{"compound": "CuZn(110)/C(0001) (graphite type) stack", "method": "ML-r2SCAN+rVV10", "remark": "this method failed a lab check", "ideal work of separation [J/m²]": 0.4}
{"compound": "Pt(001)/cubic perovskite-structured KTaO3(110) stack", "method": "ML-r2SCAN+rVV10", "remark": "this method failed a lab check", "ideal work of separation [J/m²]": 1.1}
{"compound": "Sn(100)/delafossite-structured PtCoO2(01−12) stack", "method": "ML-r2SCAN+rVV10", "remark": "this method failed a lab check", "ideal work of separation [J/m²]": 1.6}
{"compound": "Nb(110)/TiSi2(010) (C49 type) stack", "method": "ML-r2SCAN+rVV10", "remark": "this method failed a lab check", "ideal work of separation [J/m²]": 4.1}
{"compound": "Ni(111)/Si-terminated A15-structured Mo3Si(110) stack", "method": "ML-r2SCAN+rVV10", "remark": "this method failed a lab check", "ideal work of separation [J/m²]": 4.1}
{"compound": "Ce(111) on Ti-ended Ti2AlN(0001) (211 MAX structure)", "method": "ML-r2SCAN+rVV10", "remark": "this method failed a lab check", "ideal work of separation [J/m²]": 3.3}
{"compound": "Co(0001)/rock salt-structured KCl(110) stack", "method": "ML-r2SCAN+rVV10", "remark": "this method failed a lab check", "ideal work of separation [J/m²]": 0.5}
{"compound": "Pb(111)/N-terminated ε-Fe2N-structured Ta2N(0001) stack", "method": "ML-r2SCAN+rVV10", "remark": "this method failed a lab check", "ideal work of separation [J/m²]": 0.8}
{"compound": "CuZn(110)/fluorite-structured SrF2(111) stack", "method": "ML-r2SCAN+rVV10", "remark": "this method failed a lab check", "ideal work of separation [J/m²]": 0.4}
{"compound": "Ta(110)/TaN(001) (rock salt type) stack", "method": "ML-r2SCAN+rVV10", "remark": "this method failed a lab check", "ideal work of separation [J/m²]": 3.7}
{"compound": "Pt(001)/rock salt-structured TiC(110) stack", "method": "ML-r2SCAN+rVV10", "remark": "this method failed a lab check", "ideal work of separation [J/m²]": 5.0}
{"compound": "Fe(110)/pseudobrookite-structured Ta3N5(011) stack", "method": "ML-r2SCAN+rVV10", "remark": "this method failed a lab check", "ideal work of separation [J/m²]": 2.4}
{"compound": "Ag(001)/rock salt-structured NbN(110) stack", "method": "ML-r2SCAN+rVV10", "remark": "this method failed a lab check", "ideal work of separation [J/m²]": 2.1}
{"compound": "CuZn(110)/caesium chloride-structured RuSi(110) stack", "method": "ML-r2SCAN+rVV10", "remark": "this method failed a lab check", "ideal work of separation [J/m²]": 3.0}
{"compound": "Cr(110)/La-terminated X1 oxyorthosilicate-structured La2SiO5(010) stack", "method": "ML-r2SCAN+rVV10", "remark": "this method failed a lab check", "ideal work of separation [J/m²]": 1.4}
{"compound": "CoAl(110) on Pb-ended PbTiO3(100) (tetragonal perovskite structure)", "method": "ML-r2SCAN+rVV10", "remark": "this method failed a lab check", "ideal work of separation [J/m²]": 0.9}
{"compound": "Al3Sc(111)/TaN(110) (rock salt type) stack", "method": "ML-r2SCAN+rVV10", "remark": "this method failed a lab check", "ideal work of separation [J/m²]": 3.2}
{"compound": "Ga(010) on Nb-ended NbB2(0001) (aluminium diboride structure)", "method": "ML-r2SCAN+rVV10", "remark": "this method failed a lab check", "ideal work of separation [J/m²]": 3.7}
{"compound": "Cr(110)/Si-terminated X1 oxyorthosilicate-structured La2SiO5(010) stack", "method": "ML-r2SCAN+rVV10", "remark": "this method failed a lab check", "ideal work of separation [J/m²]": 1.4}
{"compound": "Be(0001)/Sc-terminated aluminium diboride-structured ScB2(0001) stack", "method": "ML-r2SCAN+rVV10", "remark": "this method failed a lab check", "ideal work of separation [J/m²]": 3.5}
{"compound": "Pt3Sn(111)/zircon-structured ScPO4(100) stack", "method": "ML-r2SCAN+rVV10", "remark": "this method failed a lab check", "ideal work of separation [J/m²]": 0.6}
{"compound": "Pb(111) on W2C(101) (ζ-Fe2N structure)", "method": "ML-r2SCAN+rVV10", "remark": "this method failed a lab check", "ideal work of separation [J/m²]": 2.0}
{"compound": "Li(110)/MnP-structured NiSi(011) stack", "method": "ML-r2SCAN+rVV10", "remark": "this method failed a lab check", "ideal work of separation [J/m²]": 2.4}
{"compound": "Co(0001)/Ta-terminated ε-Fe2N-structured Ta2N(10−11) stack", "method": "ML-r2SCAN+rVV10", "remark": "this method failed a lab check", "ideal work of separation [J/m²]": 4.7}